ML estimates

ML-r2SCAN run on La12Y2Ir6Pd7 (P63/mmc) finished: plasma frequency = 1.96 eV
ML-r2SCAN run on rhombohedral Cu7Sn6Bi3 (#166) finished: plasma frequency = 5.97 eV
ML-r2SCAN run on orthorhombic Rh7Zn5Ti3 (#51) finished: plasma frequency = 2.95 eV
ML-r2SCAN run on tetragonal La2Au3GaAl4 (#115) finished: plasma frequency = 4.56 eV
ML-r2SCAN run on monoclinic Sc4GeSiSe2 (#11) finished: plasma frequency = 2.33 eV
ML-r2SCAN run on tetragonal LuTi4N4 (#87) finished: plasma frequency = 3.87 eV
ML-r2SCAN run on cubic TiVReOs (#216) finished: plasma frequency = 3.03 eV
ML-r2SCAN+rVV10 run on Mg2ScBiSb (I4/mmm) finished: plasma frequency = 3.60 eV
ML-r2SCAN run on orthorhombic Ga2CuNiW2 (#71) finished: plasma frequency = 3.86 eV
ML-r2SCAN run on monoclinic Ir8SnSb2 (#12) finished: plasma frequency = 2.81 eV
ML-r2SCAN run on monoclinic Ag5Br5F2 (#12) finished: plasma frequency = 1.92 eV
ML-r2SCAN run on triclinic MgNi6Al (#2) finished: plasma frequency = 4.04 eV
ML-r2SCAN run on tetragonal LiTi3VZn5 (#123) finished: plasma frequency = 2.56 eV
ML-r2SCAN run on LaCr2B6 (P6/mmm) finished: plasma frequency = 2.69 eV
ML-r2SCAN+rVV10 run on cubic Cu2MgAlSe4 (#217) finished: plasma frequency = 2.16 eV
ML-r2SCAN run on orthorhombic Cu2AuZn (#25) finished: plasma frequency = 8.22 eV
ML-r2SCAN run on tetragonal Ba3LaAg4 (#123) finished: plasma frequency = 3.77 eV
ML-r2SCAN run on Sc5WN6 (C2/m) finished: plasma frequency = 2.92 eV
ML-r2SCAN run on orthorhombic PtPb4 (#68) finished: plasma frequency = 4.02 eV
ML-r2SCAN run on tetragonal BaMg2PtAg (#107) finished: plasma frequency = 4.61 eV
ML-r2SCAN run on Ta5CrMn4 (P4/mmm) finished: plasma frequency = 4.24 eV
ML-r2SCAN run on hexagonal MoSn2 (#180) finished: plasma frequency = 2.19 eV
ML-r2SCAN run on monoclinic Ag7Zn2InSb2 (#4) finished: plasma frequency = 4.36 eV
ML-r2SCAN run on orthorhombic Ti4V8Zn3Ir3W6 (#47) finished: plasma frequency = 2.90 eV
ML-r2SCAN run on tetragonal VCrGe2 (#99) finished: plasma frequency = 2.46 eV
ML-r2SCAN run on Ca4Mn3Ir (P2/m) finished: plasma frequency = 2.04 eV
ML-r2SCAN+rVV10 run on monoclinic ZnInGePdS (#12) finished: plasma frequency = 3.75 eV
ML-r2SCAN run on triclinic Au10In2As (#2) finished: plasma frequency = 4.96 eV
ML-r2SCAN run on triclinic Ti6OC (#2) finished: plasma frequency = 2.03 eV
ML-r2SCAN run on tetragonal CRh2Al3 (#123) finished: plasma frequency = 4.56 eV
ML-r2SCAN run on rhombohedral RhPt3Sn4 (#146) finished: plasma frequency = 3.51 eV
ML-r2SCAN run on Y6Au5Ga (Immm) finished: plasma frequency = 3.86 eV